Estimated by a model fitted to DFT

{"formula": "monoclinic hafnium oxide", "case": "interstitial vanadium diffusion, q = +3", "xc": "surrogate HSE06", "migration barrier [eV]": 2.58}
{"formula": "4H-SiC", "case": "complex formed by nickel in an interstitial position and a vanadium dopant on a silicon site", "xc": "ML-HSE06", "remark": "shallow levels aren't counted", "charge-state transition level (+1/0) referenced to the VBM [eV]": 1.22}